ML-r²SCAN with hybrid band edges predicts that amorphous Er0.5Ge0.5S1.27N0.32 on InSb (remark: a learned potential made the glass; this method failed a lab check; 4f levels left out) has a CBO (insulator minus the semiconductor) of 2.25 eV.
ML-r²SCAN with hybrid band edges predicts that the a-Mg2Y2O5/ML WS2 heterojunction (remark: a learned potential made the glass; this method failed a lab check) has a CBO (insulator minus the semiconductor) of 2.97 eV.
ML-r²SCAN with hybrid band edges predicts that the a-Ga0.5B0.5O0.33N0.78/GaN heterojunction (remark: a learned potential made the glass; this method failed a lab check) has a CBO (insulator minus the semiconductor) of 1.58 eV.
ML-r²SCAN with hybrid band edges gives the a-Ho0.6Ga0.4O1.5/InGaAs2 heterojunction (remark: a learned potential made the glass; this method failed a lab check; 4f levels left out) a CBO (insulator minus the semiconductor) of 2.05 eV.
ML-r²SCAN with hybrid band edges gives the a-Ti0.7Hf0.3O2/ML WS2 heterojunction (remark: a learned potential made the glass; this method failed a lab check) a CBO (insulator minus the semiconductor) of 0.35 eV.
ML-r²SCAN with hybrid band edges predicts that amorphous Ti0.8La0.2O1.38P0.35 on GaN (remark: a learned potential made the glass; this method failed a lab check) has a CBO (insulator minus the semiconductor) of 0.85 eV.
ML-r²SCAN with hybrid band edges gives the a-Nb0.9Si0.1O2.45/GaN heterojunction (remark: a learned potential made the glass; this method failed a lab check) a CBO (insulator minus the semiconductor) of 0.82 eV.
ML-r²SCAN with hybrid band edges gives the a-Si0.6La0.4O1.8/InGaAs2 heterojunction (remark: a learned potential made the glass; this method failed a lab check) a CBO (insulator minus the semiconductor) of 3.81 eV.
ML-r²SCAN with hybrid band edges predicts that amorphous Nb0.7N0.3O2.5 on monolayer WS2 (remark: a learned potential made the glass; this method failed a lab check) has a CBO (insulator minus the semiconductor) of -0.26 eV.
ML-r²SCAN with hybrid band edges gives the a-Dy0.8Sr0.2O1.4/GaN heterojunction (remark: a learned potential made the glass; this method failed a lab check; 4f levels left out) a CBO (insulator minus the semiconductor) of 1.36 eV.
ML-r²SCAN with hybrid band edges predicts that the a-Y0.8Al0.2O1.5/InAlAs2 heterojunction (remark: a learned potential made the glass; this method failed a lab check) has a CBO (insulator minus the semiconductor) of 1.82 eV.
ML-r²SCAN with hybrid band edges gives the a-Y0.7P0.3O1.8/SiGe heterojunction (remark: a learned potential made the glass; this method failed a lab check) a CBO (insulator minus the semiconductor) of 2.82 eV.